Learned estimates of DFT results for known or invented materials (not simulated directly):

formula & space group & case & functional & remark & result \\
\hline
SrBi2O4 (100)/PbO (100) interface & - & - & ML-r2SCAN+rVV10 with HSE06 band edges & - & hole barrier from the film into the substrate 0.09 eV \\
HScCr2O8 & I-4m2 & (1 0 1) slab, from the bulk band edges & ML-r²SCAN & - & valence band maximum below the vacuum level 8.08 eV \\
Au (110)/Ti2AlN (0001) stack & - & - & ML-r2SCAN+rVV10 & this method failed a lab check & ideal work of separation (W_sep) 4.51 J m-2 \\
Sc3Zr2N4 & R-3m & neutral N vacancy, N-rich & ML-r²SCAN & - & formation enthalpy 4.39 eV \\
Ge10H24Br3HgN & P-1 & - & ML-r2SCAN+rVV10 & - & formation enthalpy -0.09 eV/atom \\
a-SiO2/(Nd,Li)Ox/a-HfO2 (Nd:Li = 75:25 in the interlayer) & - & - & ML-r²SCAN & a learned potential made the glass; this method failed a lab check; the HfO2 is largely crystalline & shift in threshold voltage -0.692 V \\
CaGe on a diamond (100) substrate & - & - & ML-r²SCAN & - & interfacial energy 4.04 J m-2 \\
Sn55As25Te20 glass (at.%) & - & - & ML-r2SCAN+rVV10 & a learned potential made the glass & formation energy 0.02 eV/atom \\
junction between Si0.71875Ge0.28125 and In0.625Ga0.375P, coherently strained to (110)-oriented Ge & - & - & ML-HSE06+SOC & this method failed a lab check & electron barrier from the first layer into the second layer 0.31 eV \\
Sn49Se36S15 glass (at.%) & - & - & ML-r²SCAN & a learned potential made the glass & static dielectric constant ε0 29.6 \\
Ga11As53S36 glass (at.%) & - & - & ML-HSE & a learned potential made the glass & estimated band gap excluding tail states 1.94 eV \\
Mo2S3 on a Si (110) substrate & - & - & ML-r²SCAN & - & interfacial energy 0.70 J m-2 \\
LiPSeS & Cc & - & ML-DD-r2SCANH with spin-orbit coupling & - & estimated band gap 2.10 eV \\
MoCo2B4 & Immm & - & ML-GGA-PBEsol & - & ρ(300 K) 9.4 micro-ohm cm \\
MoRe2B & P-3m1 & - & ML-revTPSS & - & estimated band gap 0.00 eV \\
junction between In0.1875Ga0.8125Sb and In0.125Al0.1875Ga0.6875Sb, coherently strained to (001)-oriented InAs0.3125Sb0.6875 & - & - & ML-HSE06+SOC & this method failed a lab check & electron barrier from the first layer into the second layer 0.22 eV \\